Calculated results with some random noise added

{"formula": "bulk 2H-MoS2", "case": "N on S's site next to a vacancy of S", "xc": "approximate HSE06", "location of ε(0/-1) above the valence band edge [eV]": 0.07}
{"formula": "zinc-blende AlAs", "case": "beryllium at an aluminum site next to the aluminum vacancy", "xc": "approximate HSE06", "remark": "Be_Al–v_Al can rearrange into a lower defect", "ε(-3/-4) referenced to the valence band edge [eV]": 2.21}
{"formula": "wurtzite GaN", "sg": "P63mc", "case": "nearest-neighbour configuration of In at a site normally held by Ga and Mn on the Ga sublattice", "xc": "approximate HSE06", "0/-1 ionization level above the VBM [eV]": 2.01}
{"formula": "wurtzite AlN", "sg": "P63mc", "case": "hafnium replacing an aluminum atom next to a vacant aluminum site", "xc": "approximate HSE06", "transition level for +2/+1 relative to the VBM [eV]": 0.16}
{"formula": "MgO", "sg": "Fm-3m", "case": "N occupying one O site in the first coordination shell of B at a site normally held by Mg", "xc": "approximate HSE06", "remark": "B_Mg–N_O(+4) has rearranged away from the named sites; B_Mg–N_O(+4) may not be converged", "transition level above valence band (+4/0) [eV]": 1.05}
{"formula": "silicon", "case": "Te_Si substitutional defect next to Se on the Si sublattice", "xc": "approximate HSE06", "ε(+1/0) above the valence band maximum [eV]": 0.81}
{"formula": "rutile GeO2", "sg": "P42/mnm", "case": "V_O defect paired with the As_Ge substitutional defect at nearest-neighbour distance", "xc": "approximate HSE06", "thermodynamic charge transition level (+3/+1) from the valence band [eV]": 1.52}
{"formula": "C", "sg": "Fd-3m", "case": "As in place of one C atom next to P substituting for C", "xc": "approximate HSE06", "remark": "As_C–P_C(-1) has rearranged away from the named sites; the host may rearrange around As_C–P_C(-1); As_C–P_C(-2) has rearranged away from the named sites; the host may rearrange around As_C–P_C(-2)", "ε(-1/-2) referenced to the valence band edge [eV]": 5.26}
{"formula": "Hf0.5Zr0.5O2 in hafnia's polar orthorhombic form, with Hf and Zr in alternate (001) planes", "case": "W replacing a Hf atom paired with the Zr vacancy", "xc": "approximate HSE06", "remark": "some electrons of W_Hf–v_Zr(-7) may be the host's own; W_Hf–v_Zr(-7) may not be converged; a level of W_Hf–v_Zr may be missing", "thermodynamic charge transition level (-4/-7) from the valence band [eV]": 5.71}
{"formula": "α-Al2O3", "case": "one C atom in place of a host Al atom next to a single Si atom replacing Al", "xc": "approximate HSE06", "remark": "C_Al–Si_Al(-2) has rearranged away from the named sites; the host may rearrange around C_Al–Si_Al(-2)", "transition level above valence band (-1/-2) [eV]": 5.76}
{"formula": "4H-SiC", "case": "Ge on the Si sublattice adjacent to the C_i defect", "xc": "approximate HSE06", "transition level above valence band (0/-1) [eV]": 2.67}
{"formula": "HfSiO4", "sg": "I41/amd", "case": "complex of a La atom occupying a Hf site and a vacancy on the O site", "xc": "approximate HSE06", "transition level above valence band (-2/-3) [eV]": 7.41}
{"formula": "InGaZnO4", "sg": "P2/m", "case": "single N atom replacing O with the Ga vacancy as its nearest neighbour, an ordered alloy", "xc": "approximate HSE06", "remark": "the host may rearrange around N_O–v_Ga(+4); N_O–v_Ga(+4) may not be converged; the host may rearrange around N_O–v_Ga(+2)", "energy of the +4/+2 transition above the valence band top [eV]": 1.12}
{"formula": "m-ZrO2", "case": "Cl substituting for O immediately neighbouring Al at a site normally held by Zr", "xc": "approximate HSE06", "position of the 0/-1 level above the VBM [eV]": 5.08}
{"formula": "α-quartz SiO2", "case": "substitutional Ge on the Si site as a nearest neighbour of C occupying one Si site", "xc": "approximate HSE06", "remark": "the host may rearrange around C_Si–Ge_Si(-2)", "transition level above valence band (0/-2) [eV]": 6.22}
{"formula": "bixbyite In2O3", "case": "one N atom in place of a host O atom next to Ge substituting for In", "xc": "approximate HSE06", "remark": "the host may rearrange around Ge_In–N_O(+5); Ge_In–N_O(+5) may not be converged", "ε(+5/+3) referenced to the valence band edge [eV]": 0.59}
{"formula": "β-Ga2O3", "case": "magnesium atom occupying a gallium site beside magnesium at a gallium site", "xc": "approximate HSE06", "transition level for +1/0 relative to the VBM [eV]": 0.37}
{"formula": "rhombohedral perovskite LaAlO3", "case": "nitrogen substituting for oxygen", "xc": "approximate HSE06", "+4/+3 ionization level above the VBM [eV]": 0.08}
{"formula": "rutile SnO2", "case": "Zn-on-Sn substitution paired with Nb at a site normally held by Sn at nearest-neighbour distance", "xc": "approximate HSE06", "(+1/0) level measured from the valence band maximum [eV]": 0.15}
{"formula": "β-Si3N4", "case": "1NN complex of interstitial H with H at an interstitial site", "xc": "approximate HSE06", "0/-2 ionization level above the VBM [eV]": 5.19}
{"formula": "sphalerite (ZnS)", "case": "complex of Ag substituting for Zn and a single Zn vacancy at nearest-neighbour separation", "xc": "approximate HSE06", "remark": "Ag_Zn–v_Zn can rearrange into a lower defect", "transition level above valence band (-2/-3) [eV]": 2.39}
{"formula": "bulk 2H-WS2", "case": "tungsten vacancy next to the tungsten vacancy", "xc": "approximate HSE06", "remark": "the host may rearrange around v_W–v_W(-1)", "0/-1 thermodynamic level (from VBM) [eV]": 0.45}
{"formula": "A-type La2O3", "case": "Sr on La's site next to a vacancy of La", "xc": "approximate HSE06", "remark": "Sr_La–v_La(+1) can rearrange into a lower defect; the host may rearrange around Sr_La–v_La(+1); a lower state of Sr_La–v_La(+1) may be missing; the host may rearrange around Sr_La–v_La(0)", "location of ε(+1/0) above the valence band edge [eV]": 0.26}
{"formula": "polar orthorhombic HfO2", "case": "Si on the Hf site", "xc": "approximate HSE06", "transition level above valence band (-1/-2) [eV]": 5.19}